Please note that all values here are machine-learned estimates of the indicated method's results, not actual calculations or measurements. Some random noise has been added.

In the case of a single tin atom replacing Si at the interface between IrGe and Si(111) (remark: an idealized interface), the interfacial dopant segregation energy from ML-r2SCAN is 0.22 eV.
If ML-r²SCAN+rVV10 is used for an interface holding phosphorus at a coverage of 1.38 ML between Ca(001) and ScB2(10-11) (remark: this method has passed no lab check, and failed one on pairs that react), the resulting work of separation is 0.87 J/m^2.
Result for a complex of Cd on the B site and vanadium on the B site in zincblende BAs, ML-HSE06 level, E$_{b}$ (energy released on pairing) for neutral pair from neutral constituents: about 2.1 eV.
Method: ML-r2SCAN; property: segregation energy (negative when the best interface site is more stable than a site inside the semiconductor); structure: sulfur occupying one Ge site at the Ge(110) face beneath a layer of NbGe2 (CrSi2 type) (remark: an idealized interface); value: -3.0 eV.
Question: For the C-Bi pair (C(i)–Bi(B)) in c-BN, what is the association energy (neutral defects, positive if bound) in ML-HSE06? Answer: 2.6 eV.
Q: What is the ML-HSE06 complex binding energy (neutral defects, energy cost of separating the pair) for the $\mathrm{V_{Cu}}$-$\mathrm{P_{Cu}}$ complex in cubic dicopper oxide (#224)? A: 2.88 eV.
For one gold atom in an interstitial position at an interface site in the TaSn2/Si(001) stack (remark: an idealized interface), we find the ML-r2SCAN segregation energy per dopant atom to be -3.54 eV.
With ML-HSE06, the complex binding energy (isolated defects minus complex) for neutral defects for Na on Ge's site next to P on Ge's site in diamond-cubic Ge (Fd-3m) is 2.0 eV.
The value we adopt for the ML-r2SCAN separation energy per unit area (after relaxation, impurity kept on the side that minimizes the energy) of a film of Tl(0001) on TaC(001) with oxygen at 7.1 atoms per nm² at the interface (remark: not checked against measurements) is 1.53 J/m^2.
For the segregation energy (minimum dopant energy over interface sites minus its energy within the semiconductor) for beryllium on a host lattice site at an interface site in the C49-TiSi2 (C49)/Ge(111) stack (remark: an idealized interface), the ML-r2SCAN value is -0.9 eV.
Applied to Ni_i-Hf_Ge in zinc-blende Si0.5Ge0.5 (alloy with ordered site occupancy), ML-HSE06 gives the complex binding energy for neutral pair from neutral constituents (isolated defects minus complex) as 0.6 eV.
The film-substrate work of separation (including relaxation, with the impurity remaining on the surface where it is more stable) obtained with ML-r2SCAN for RuAl(110) on NiGe(011) with fluorine at a dose of 9.8e14 cm^-2 between them (remark: not checked against measurements) is about 0.3 J/m^2.
Going by ML-r2SCAN, the relaxed work of separation for an interface holding a sheet density of 1.2e15 hydrogen atoms per cm² between Pt(111) and MgAl2O4(001) (remark: not checked against measurements) should be about 0.2 J/m^2.
For the E_bind for neutral defects (energy cost of separating the pair) of Br on Si's site next to Re on Si's site in diamond cubic Si (Fd-3m), ML-HSE06 yields 1.8 eV.
Evaluating the binding energy (neutral defects, energy cost of separating the pair) for zinc in an interstitial position next to sulfur in an interstitial position in zinc-blende Si0.5Ge0.5 (chemically ordered alloy) with ML-HSE06 gives 1.2 eV.
